Estimates for ideal, clean interfaces

With estimated r²SCAN+rVV10, we obtain for Fd-3m LaNi2(110) on Pm-3m LaPb3(110) an interfacial work of separation of 2.03 J/m². Calculations on a MnBi(10-10) [P6_3/mmc]/ZrW2(110) [Fd-3m] junction with estimated r²SCAN+rVV10 yield an interfacial work of separation of 2.81 J/m². Calculations on an InS(100) [Pnnm]/Rb2Se(110) [Fm-3m] junction with estimated r²SCAN+rVV10 yield an interfacial work of separation of 0.51 J/m². Calculations on Zr(0001) on top of LaPO4(010) (monazite type) with estimated r²SCAN+rVV10 (remark: this method failed a lab check: a work of adhesion's change between two substrates) yield an interfacial work of separation of 1.06 J/m². Calculations on a BaPd(010) [Cmcm]/Ni3Ge(100) [Pm-3m] junction with estimated r²SCAN+rVV10 yield an interfacial work of separation of 2.09 J/m². With estimated r²SCAN+rVV10, we obtain for a Rh(111) [Fm-3m]/SrHBr(001) [P4/nmm] junction (remark: this method failed a lab check: work of separation) an interfacial work of separation of 0.52 J/m². Calculations on AgMg(110) on top of WO3(−101) (monoclinic tungsten trioxide type) with estimated r²SCAN+rVV10 (remark: this method failed a lab check: a work of adhesion's change between two substrates) yield an interfacial work of separation of 1.28 J/m². With estimated r²SCAN+rVV10, we obtain for an Y2MoO6(100) [C2/c]/CaCN2(01-12) [R-3m] junction an interfacial work of separation of 0.93 J/m². With estimated r²SCAN+rVV10, we obtain for a Pt2B(0001) [P6_3/mmc]/Na2O(110) [Fm-3m] junction (remark: this method failed a lab check: work of separation) an interfacial work of separation of 1.45 J/m². With estimated r²SCAN+rVV10, we obtain for Pnma ThS2(001) on Pnma SnSe(100) an interfacial work of separation of 0.54 J/m². With estimated r²SCAN+rVV10, we obtain for Pm-3m TiTc(100) on I41/amd Zr9S2(001) an interfacial work of separation of 5.49 J/m². With estimated r²SCAN+rVV10, we obtain for Ce(111) on top of HfSiO4(101) (zircon type) (remark: this method failed a lab check: a work of adhesion's change between two substrates) an interfacial work of separation of 2.08 J/m². With estimated r²SCAN+rVV10, we obtain for Pm-3m HoTl(111) on Fm-3m YSb(100) an interfacial work of separation of 1.3 J/m². With estimated r²SCAN+rVV10, we obtain for an Al(100) [Fm-3m]/ScAl3C3(0001) [P6_3/mmc] junction (remark: this method failed a lab check: work of separation) an interfacial work of separation of 1.39 J/m². With estimated r²SCAN+rVV10, we obtain for a VN(100) [Fm-3m]/HfSiS(001) [P4/nmm] junction an interfacial work of separation of 0.61 J/m². With estimated r²SCAN+rVV10, we obtain for a TaN(10-10) [P-6m2]/CuGaTe2(110) [I-42d] junction (remark: this method failed a lab check: work of separation) an interfacial work of separation of 0.48 J/m².